# ML estimates for known or invented materials (not calculations)

Crystal, Symmetry, Case, Functional, Remark, Result
Ti8Ga8Ir8PtRh7, Pmm2, -, ML-r2SCAN, -, spin polarisation at the Fermi level 14 %
Sc6IrBa2, P3m1, -, ML-r2SCAN, -, elastic constant C13 17 GPa
H3B3F6, Pnma, -, ML-r2SCAN+rVV10, -, v_t 1.93 km/s
Mg7V2P2O17, P-1, -, ML-HSE06, -, ρ_calc 3.30 g/cm^3
CaBiAlO4, Cmcm, -, ML-r2SCAN shifted to the HSE06 gap, -, refractive index at a wavelength of 589 nm 2.15
RbSrMnCl6, P-4m2, -, ML-r2SCAN+U+rVV10, -, magnetisation μ_0M 0.183 T
MgMn2V2(PO4)4, Pm, -, ML-r2SCAN+U, -, maximum sphere-projected spin moment 4.20 μ_B
RbZn2(BO3)Br2, R32, at 300 K, ML-r2SCAN, -, lattice contribution to the thermal diffusivity 0.65 mm²/s
CsMg3BrOF4, Cmme, -, ML-r2SCAN, -, T_Debye 342 K
InBi3, C222, -, ML-r2SCAN+rVV10, -, "optical dielectric constant (real part, 633 nm) -31.2"
PdGe2, Pnnm, -, ML-r2SCAN, -, worst-axis resistivity scaling figure of merit ρ_0 × λ 20.4 ×10⁻¹⁶ Ω m²
B-terminated ReB2(0001) covered by Pd(111), -, -, ML-r2SCAN+rVV10, this method failed a lab check, W_ad (capped at 2γ_metal) 3.35 J m⁻²